ML-r2SCAN+rVV10 gives two-layer CaHI (remark: this method failed a lab check) a W_sep of 0.229 J m-2.

ML-r2SCAN meta-GGA gives an osmium digermanide(1 1 1̄) slab [C2/m, #12] a vacuum work function of 4.80 eV.

ML-r2SCAN meta-GGA gives Ir₂S₂As₃P [C2, #5] an isotopically pure average lattice thermal conductivity at 300 K (r2SCAN, BTE) of 23.9 W/mK.

ML-r2SCAN+rVV10 with HSE06 band edges gives Pnma GeSe(001) on Fm-3m CdO(100) a valence-band edge of GeSe above that of CdO of 1.41 eV.

ML-r2SCAN+rVV10 predicts that two-layer VRhTe₄ (remark: this method failed a lab check) has a W_sep of 0.417 J m-2.

ML-RPBE predicts that a Mn₃CrSe₆(101̄4) slab [R3, #146] has a DFT-RPBE adsorption energy E_ads of H of 0.23 eV.

ML-r2SCAN meta-GGA predicts that Sc3Pd2CuIn3 [P-62m] has a ΔHf of -0.69 eV/atom.

ML-r2SCAN meta-GGA predicts that a Cu₃Pd₅(2 2 1) slab [Cmmm, #65] has a surface energy per unit area of 1.52 J m-2.

ML-RPBE gives an Al₃Te₂(0001) slab [P3̄m1, #164] a ΔE_ads(CO) at the RPBE level of 0.07 eV.

an ML model of a dielectric-dependent hybrid with spin–orbit coupling predicts that BiGaO3/KTa0.75Nb0.25O3 on AgTa0.25Sb0.75O3(001) (remark: this method failed a lab check) has a conduction-band edge of KTa₀.₇₅Nb₀.₂₅O₃ above that of BiGaO₃ of -0.58 eV.

ML-r2SCAN meta-GGA gives Ni₂GaO₄ [Imma, #74] a ΔHf of -1.46 eV/atom.

ML-r2SCAN with HSE06's shift predicts that amorphous Y–Sb–Se (23 at.% Y, 40 at.% Sb and 37 at.% Se) (remark: a learned potential made the glass; this method failed a lab check) has an estimated Tauc band gap of 1.12 eV.